Machine-learning estimates for known or invented materials (not calculations):

Calculations on the InAlP (In content 75%)/gallium arsenide heterojunction, pseudomorphic on In0.125Al0.875As(001) with ML-HSE06+SOC yield a predicted Eg(second layer) of 1.1 eV.
Calculations on the In0.125Ga0.875As0.6875P0.3125/InAlAs (In content 25%) heterojunction, pseudomorphic on InP(110) with ML-HSE06+SOC yield a predicted Eg(second layer) of 1.7 eV.
Calculations on the GaAsP (P content 87.5%)/In0.3125Ga0.6875As0.8125P0.1875 heterojunction, pseudomorphic on GaAs(001) with ML-HSE06+SOC yield a predicted Eg(second layer) of 1.1 eV.
With ML-HSE06+SOC, we obtain for AlAs/In0.5Ga0.5P on InP(001) a predicted Eg(second layer) of 1.4 eV.
Calculations on the InGaP (In content 81.25%)/MgSSe (Se content 50%) heterojunction, pseudomorphic on InP(001) with ML-HSE06+SOC yield a predicted Eg(second layer) of 3.7 eV.
Calculations on the AlAsSb (Sb content 12.5%)/GaAsSb (Sb content 12.5%) heterojunction, pseudomorphic on InP(110) with ML-HSE06+SOC yield a predicted Eg(second layer) of 0.49 eV.
Calculations on GaAs/Si on Si0.5Ge0.5(001) with ML-HSE06+SOC yield a predicted Eg(second layer) of 0.8 eV.
With ML-HSE06+SOC, we obtain for the InGaAs (In content 43.75%)/HgZnSe (Hg content 50%) heterojunction, pseudomorphic on GaAs(001) a predicted Eg(second layer) of 0.9 eV.
Calculations on the SiGe (Ge content 18.75%)/Si0.9375Ge0.03125Sn0.03125 heterojunction, pseudomorphic on Ge(110) with ML-HSE06+SOC yield a predicted Eg(second layer) of 0.8 eV.
With ML-HSE06+SOC, we obtain for GaAs0.625Sb0.375/In0.625Al0.375As on InP(001) a predicted Eg(second layer) of 1.1 eV.
With ML-HSE06+SOC, we obtain for Al0.3125Ga0.6875As0.75P0.25/GaSb on Zn0.25Cd0.75Se(001) a predicted Eg(second layer) of 0.7 eV.
Calculations on the AlGaAs (Al content 56.25%)/InGaP (In content 43.75%) heterojunction, pseudomorphic on InP(001) with ML-HSE06+SOC yield a predicted Eg(second layer) of 1.3 eV.